Estimates, from a fitted model

# ML-estimated thermal conductivity [W/(cm K)]; ML-estimated rigidity modulus [GPa]; ML-estimated indentation hardness [GPa]
HoGaSb: 0.154 38.3 3.37
SnMgNa: 0.0344 15.2 1.76
LaRb2.97Cs0.03: 0.116 1.47 0.245
KCaF3: 0.0444 28.1 0.90
HgI4Br6: 0.00485 5.2 0.58
Ag0.9K0.1GaSe2: 0.0064 16.2 1.88
PrOSbSe2: 0.0144 27.0 2.04
H12V6SeN2O5: 0.0266 37.2 3.95
Mg2Ge0.81Si0.19: 0.0391 47.0 5.2
Sc0.96Yb0.04BO3: 0.179 78 7.7
ZnSnP0.7As1.3 [I-42d]: 0.0325 35.5 5.2
Ca2.9Fe0.1Al2Si3O12H0.28: 0.058 105 14.3
GaSiTe3: 0.0106 15.7 1.66
Br7Cs3Ni2: 0.0058 6.2 0.86
Mn0.9Mg2.1Si2Te6: 0.0124 17.5 1.89
CsTiSe3: 0.0056 10.3 1.30